A fitted model's guesses for real and hypothetical materials (not calculations):

| compound | functional | remark | result |
|---|---|---|---|
| Zn0.625Cd0.375S0.5Se0.5/AlSb0.6875As0.3125 heterojunction (substrate: InP(001)) | ML-HSE06 + spin-orbit coupling | this method failed a lab check | valence band lineup (Zn0.625Cd0.375S0.5Se0.5 measured from AlAs0.3125Sb0.6875) -1.32 eV |
| Si0.96875Ge0.03125/Si0.0625Ge0.84375Sn0.09375 on Si(001) | ML-HSE06 + spin-orbit coupling | this method failed a lab check | valence band lineup (Si0.96875Ge0.03125 measured from Si0.0625Ge0.84375Sn0.09375) -1.16 eV |
| Al0.3125Ga0.6875As0.625Sb0.375/GaP heterojunction (substrate: Al0.375Ga0.625As(110)) | ML-HSE06 + spin-orbit coupling | this method failed a lab check | valence band lineup (Al0.3125Ga0.6875As0.625Sb0.375 measured from GaP) 0.77 eV |
| Ge0.90625Si0.09375/AlP0.125As0.875 heterojunction (substrate: Si0.1875Ge0.8125(001)) | ML-HSE06 + spin-orbit coupling | this method failed a lab check | valence band lineup (Si0.09375Ge0.90625 measured from AlAs0.875P0.125) 1.22 eV |
| In0.5625Al0.0625Ga0.375As/Al0.3125In0.6875As heterojunction (substrate: InP(001)) | ML-HSE06 + spin-orbit coupling | this method failed a lab check | valence band lineup (In0.5625Al0.0625Ga0.375As measured from In0.6875Al0.3125As) 0.08 eV |
| In0.25Al0.25Ga0.5As0.75P0.25/MgS heterojunction (substrate: GaAs(001)) | ML-HSE06 + spin-orbit coupling | this method failed a lab check | valence band lineup (In0.25Al0.25Ga0.5As0.75P0.25 measured from MgS) 2.42 eV |
| Ga0.6875In0.3125Sb/AlSb0.9375As0.0625 heterojunction (substrate: GaSb(110)) | ML-HSE06 + spin-orbit coupling | this method failed a lab check | valence band lineup (In0.3125Ga0.6875Sb measured from AlAs0.0625Sb0.9375) 0.60 eV |
| Ga0.3125In0.6875As/Ge heterojunction (substrate: In0.875Al0.125As(001)) | ML-HSE06 + spin-orbit coupling | this method failed a lab check | valence band lineup (In0.6875Ga0.3125As measured from Ge) -0.64 eV |
| Al0.875In0.125N/In0.25Al0.625Ga0.125N heterojunction (substrate: GaN(10−10)) | ML-HSE06 + spin-orbit coupling | this method failed a lab check | valence band lineup (In0.125Al0.875N measured from In0.25Al0.625Ga0.125N) -0.28 eV |
| Cd0.5Hg0.5Te/Mg0.75Zn0.25Te heterojunction (substrate: CdTe(001)) | ML-HSE06 + spin-orbit coupling | this method failed a lab check | valence band lineup (Hg0.5Cd0.5Te measured from Zn0.25Mg0.75Te) 0.69 eV |
| GaAs/In0.25Al0.5625Ga0.1875As0.375Sb0.625 heterojunction (substrate: InP(001)) | ML-HSE06 + spin-orbit coupling | this method failed a lab check | valence band lineup (GaAs measured from In0.25Al0.5625Ga0.1875As0.375Sb0.625) -0.20 eV |
| GaAs0.5625P0.4375/Al0.4375Ga0.5625As on In0.3125Ga0.6875As(110) | ML-HSE06 + spin-orbit coupling | this method failed a lab check | valence band lineup (GaAs0.5625P0.4375 measured from Al0.4375Ga0.5625As) 0.13 eV |
| ZnSe0.5625S0.4375/In0.5625Ga0.4375As0.375P0.625 heterojunction (substrate: AlAs0.75Sb0.25(001)) | ML-HSE06 + spin-orbit coupling | this method failed a lab check | valence band lineup (ZnS0.4375Se0.5625 measured from In0.5625Ga0.4375As0.375P0.625) -0.68 eV |
| In0.875Ga0.125As0.8125P0.1875/Al0.25In0.75Sb heterojunction (substrate: In0.25Al0.75Sb(001)) | ML-HSE06 + spin-orbit coupling | this method failed a lab check | valence band lineup (In0.875Ga0.125As0.8125P0.1875 measured from In0.75Al0.25Sb) -0.45 eV |
| In0.25Ga0.75As0.4375P0.5625/Al0.375Ga0.625P on GaP(001) | ML-HSE06 + spin-orbit coupling | this method failed a lab check | valence band lineup (In0.25Ga0.75As0.4375P0.5625 measured from Al0.375Ga0.625P) 0.69 eV |
| Hg0.4375Cd0.5625S0.375Se0.625/InP heterojunction (substrate: GaAs(110)) | ML-HSE06 + spin-orbit coupling | this method failed a lab check | valence band lineup (Hg0.4375Cd0.5625S0.375Se0.625 measured from InP) -0.10 eV |
| In0.9375Al0.0625As0.9375Sb0.0625/InSb heterojunction (substrate: InSb(001)) | ML-HSE06 + spin-orbit coupling | this method failed a lab check | valence band lineup (In0.9375Al0.0625As0.9375Sb0.0625 measured from InSb) -0.15 eV |
| AlSb0.125As0.875/GaP0.875As0.125 heterojunction (substrate: GaAs(001)) | ML-HSE06 + spin-orbit coupling | this method failed a lab check | valence band lineup (AlAs0.875Sb0.125 measured from GaAs0.125P0.875) -0.04 eV |
| ZnO/Mg0.3125Cd0.125Zn0.5625O heterojunction (substrate: Cd0.25Zn0.75O(0001)) | ML-HSE06 + spin-orbit coupling | this method failed a lab check | valence band lineup (ZnO measured from Mg0.3125Cd0.125Zn0.5625O) 0.25 eV |
| Al0.3125Ga0.6875As/Al0.625Ga0.375As0.5625Sb0.4375 on In0.875Al0.125P(110) | ML-HSE06 + spin-orbit coupling | this method failed a lab check | valence band lineup (Al0.3125Ga0.6875As measured from Al0.625Ga0.375As0.5625Sb0.4375) -0.19 eV |
| In0.6875Ga0.3125As0.5625P0.4375/GaSb0.3125As0.6875 heterojunction (substrate: In0.3125Al0.6875As0.75P0.25(001)) | ML-HSE06 + spin-orbit coupling | this method failed a lab check | valence band lineup (In0.6875Ga0.3125As0.5625P0.4375 measured from GaAs0.6875Sb0.3125) -0.43 eV |
| Hg0.625Cd0.375Se/In0.875Al0.125As0.9375Sb0.0625 on AlP0.0625Sb0.9375(001) | ML-HSE06 + spin-orbit coupling | this method failed a lab check | valence band lineup (Hg0.625Cd0.375Se measured from In0.875Al0.125As0.9375Sb0.0625) -0.33 eV |
| ZnO/In0.3125Al0.4375Ga0.25N heterojunction (substrate: Al0.4375Ga0.5625N(0001)) | ML-HSE06 + spin-orbit coupling | this method failed a lab check | valence band lineup (ZnO measured from In0.3125Al0.4375Ga0.25N) 0.03 eV |
| MgTe0.625S0.375/Mg0.0625Zn0.9375Te heterojunction (substrate: In0.25Ga0.75Sb(001)) | ML-HSE06 + spin-orbit coupling | this method failed a lab check | valence band lineup (MgS0.375Te0.625 measured from Zn0.9375Mg0.0625Te) -0.85 eV |
| Al0.4375Ga0.5625As0.75P0.25/Cd0.0625Mg0.9375S0.9375Te0.0625 heterojunction (substrate: GaAs(110)) | ML-HSE06 + spin-orbit coupling | this method failed a lab check | valence band lineup (Al0.4375Ga0.5625As0.75P0.25 measured from Cd0.0625Mg0.9375S0.9375Te0.0625) 1.64 eV |
| In0.3125Ga0.6875As0.4375P0.5625/Ge0.75Si0.25 heterojunction (substrate: Al0.9375Ga0.0625As(001)) | ML-HSE06 + spin-orbit coupling | this method failed a lab check | valence band lineup (In0.3125Ga0.6875As0.4375P0.5625 measured from Si0.25Ge0.75) -0.57 eV |
| GaP0.3125Sb0.6875/InP on Al0.75Ga0.25As(001) | ML-HSE06 + spin-orbit coupling | this method failed a lab check | valence band lineup (GaP0.3125Sb0.6875 measured from InP) 1.01 eV |
| Zn0.625Mg0.375S0.625Se0.375/Ge0.90625Si0.09375 heterojunction (substrate: GaAs(001)) | ML-HSE06 + spin-orbit coupling | this method failed a lab check | valence band lineup (Zn0.625Mg0.375S0.625Se0.375 measured from Si0.09375Ge0.90625) -2.07 eV |
| Cd0.4375Zn0.5625Se/Zn0.8125Cd0.1875Se0.5625Te0.4375 heterojunction (substrate: Zn0.625Cd0.375Se(001)) | ML-HSE06 + spin-orbit coupling | this method failed a lab check | valence band lineup (Zn0.5625Cd0.4375Se measured from Zn0.8125Cd0.1875Se0.5625Te0.4375) -0.58 eV |
| Al0.6875In0.3125N/In0.0625Al0.6875Ga0.25N heterojunction (substrate: GaN(0001)) | ML-HSE06 + spin-orbit coupling | this method failed a lab check | valence band lineup (In0.3125Al0.6875N measured from In0.0625Al0.6875Ga0.25N) 0.37 eV |
| Si/AlSb0.4375P0.5625 heterojunction (substrate: Si(001)) | ML-HSE06 + spin-orbit coupling | this method failed a lab check | valence band lineup (Si measured from AlP0.5625Sb0.4375) -0.50 eV |
| In0.9375Ga0.0625As/In0.3125Al0.6875As0.5625Sb0.4375 on In0.275Al0.725As(001) | ML-HSE06 + spin-orbit coupling | this method failed a lab check | valence band lineup (In0.9375Ga0.0625As measured from In0.3125Al0.6875As0.5625Sb0.4375) -0.10 eV |